formula	symmetry	theory	imaginary part of the dielectric function at 633 nm
Ca4MnNb3In6Ag8	No. 63	ML-r²SCAN	18.5
Zr2PdGa	Amm2	ML-r²SCAN	18.4